Estimates for ideal, clean interfaces

- rutile RuO$_2$(110) deposited on CsCl-type TmTl(111): ML-estimated r2SCAN+rVV10 work of separation (WoS) 4.22 J m⁻²
- hexagonal Dy(0001) deposited on tetragonal LuVO$_4$(100): ML-estimated r2SCAN+rVV10 (remark: this method failed a lab check: work of separation) work of separation (WoS) 2.35 J m⁻²
- Pnma CaH2(001) on Immm Na2PtO2(011): ML-estimated r2SCAN+rVV10 work of separation (WoS) 0.56 J m⁻²
- α-Al(100) deposited on cubic CuI(100): ML-estimated r2SCAN+rVV10 (remark: this method failed a lab check: work of separation) work of separation (WoS) 0.79 J m⁻²
- orthorhombic LaFeO$_3$(100) deposited on orthorhombic perovskite NaMgF$_3$(001): ML-estimated r2SCAN+rVV10 work of separation (WoS) 1.94 J m⁻²
- orthorhombic Nb$_3$B$_4$(101) deposited on monoclinic V$_2$O$_5$(001): ML-estimated r2SCAN+rVV10 (remark: this method failed a lab check: work of separation) work of separation (WoS) 3.03 J m⁻²
- monoclinic Hf$_2$Te(100) deposited on TiO$_2$(101) [I4$_1$/amd]: ML-estimated r2SCAN+rVV10 (remark: this method failed a lab check: work of separation) work of separation (WoS) 1.77 J m⁻²
- AgMg(110) on N-ended Ti3AlN(001) (antiperovskite structure): ML-estimated r2SCAN+rVV10 (remark: this method has passed no lab check, and failed one on pairs that react) interfacial cleavage energy 1.92 J m⁻²